Estimates, from a fitted model

ML-estimated lattice thermal conductivity [W/(m K)]
Tl3PN4: 2.8